Provenance: each value below was estimated by a machine-learned model emulating the named method, and none was calculated or measured. Some random noise has been added.

Checked the ML-r2SCAN segregation energy (final minus initial energy as the dopant leaves the semiconductor interior for the best interface site) for the Zr_i defect where Hf5Ge3 meets Si(001) (remark: an idealized interface) and got about -3.79 eV.
The ML-HSE06 prediction for the binding energy of a defect pair in Ge (Fd-3m) with a single vacancy next to Se on the Ge sublattice (remark: all defects neutral) is 2.26 eV.
Note that the ML-r2SCAN segregation energy per atom (most stable interface position minus a position inside the semiconductor) for substitutional Zn on the Si site where ErAs meets Si(001) (remark: an idealized interface) is -1.90 eV.
Q: What is the ML-r2SCAN+rVV10 work of separation (relaxed separated slabs minus the joined interface, per unit area, with the impurity on its preferred side) for Au(111) deposited over Cl at a dose of 1.3e15 cm^-2 on Ta-ended ε-Fe2N-type Ta2N(0001) (remark: this method has passed no lab check, and failed one on pairs that react)? A: about 0.6 J/m2.
Within ML-HSE06, the attachment energy (one extra neutral interstitial joining a neutral cluster, positive if bound) for a vacant site bordered by four Be in substitutional positions in Ge with an extra Hf atom between lattice sites attached comes to 1.2 eV.
For the binding energy (separated minus paired, all defects neutral) for a single Zn interstitial adjacent to one H atom in place of a host O atom in wurtzite ZnO, the ML-HSE06 value is 0.8 eV.
For reference, the ML-HSE06 pair stabilization energy (energy saved by combining two neutral defects into a neutral complex) for F at an interstitial site adjacent to an extra H atom between lattice sites in bulk 2H-WS2 is 2.45 eV.
The segregation energy (final minus initial energy as the dopant leaves the semiconductor interior for the best interface site) for a single Ni interstitial at the Si(001) face beneath a layer of TaGe2 (CrSi2 type) (remark: an idealized interface), according to ML-r2SCAN, is about -1.64 eV.
Method: ML-HSE06; property: binding energy (energy released when two neutral defects form a neutral pair); structure: the first-neighbour pair formed by Cu at a site normally held by Ge and substitutional Si on the Ge site in germanium; value: 0.02 eV.
With the ML-r2SCAN functional, the work of separation (relaxed, with the impurity staying on whichever surface gives the lower energy) for a film of Rh(111) on Si3N4(0001) (α-silicon nitride structure) with 3.9 atoms of C per square nanometre at the interface (remark: not checked against measurements) works out to 1.7 J/m².
